Machine-learning estimates, not calculations

monoclinic HfO2 (P21/c), tin substituting for hafnium next to interstitial chromium by ML-estimated HSE06 -> binding energy (attraction positive) for Sn_Hf(-2) + Cr_i(-1) → Sn_Hf–Cr_i(-3) 0.04 eV
4H-SiC, substitutional Sn on the C site directly beside the Cr interstitial by ML-predicted HSE06 -> binding energy of the complex formed via Sn_C(0) + Cr_i(0) → Sn_C–Cr_i(0) 0.47 eV
germanium, Ag_Ge-C_Ge pair by estimated HSE06 -> binding energy (positive if they attract) (Ag_Ge(0) + C_Ge(0) → Ag_Ge–C_Ge(0)) 0.6 eV
orthorhombic Si2N2O, O on N's site next to interstitial Cu by estimated HSE06 -> charge-conserving binding energy for O_N(+1) + Cu_i(+1) → O_N–Cu_i(+2) -1.02 eV
zinc-blende gallium arsenide, complex of an interstitial vanadium atom and substitutional In on the Ga site by ML-predicted DFT-HSE06 -> binding energy of the complex for (In_Ga–vanadium_i)⁰ from In_Ga⁰ + vanadium_i⁰ (energy cost of separating the pair) 0.09 eV
α-Al2O3, nearest-neighbour configuration of Zr substituting for Al and S substituting for O by ML-HSE06 -> binding energy when E_F lies at mid-gap 0.14 eV
β-Ga2O3 (C2/m), Ge on Ga's site next to interstitial Ga by estimated HSE06 -> binding energy associated with Ge_Ga(+1) + Ga_i(+1) → Ge_Ga–Ga_i(+2) -0.15 eV
2H-WSe2 (P63/mmc), Na substituting for W immediately neighbouring Fe substituting for W by surrogate HSE06 -> E_B (neutral) 0.64 eV